These calculated values have been blurred a little, so none is exact

## HfO2 (Pca21), tantalum replacing a hafnium atom beside a scandium atom occupying a hafnium site
approximate HSE06 results
binding energy (positive if they attract) (Sc_Hf(-1) + Ta_Hf(0) → Sc_Hf–Ta_Hf(-1)): 0.44 eV

## 4H-SiC (P63mc), complex of As in place of one Si atom and an As_Si substitution
approximate HSE06 results
remark: a level of As_Si–As_Si(0) may be missing
pair binding energy (As_Si(+1) + As_Si(+1) + 2 e⁻ → As_Si–As_Si(0)): -0.2 eV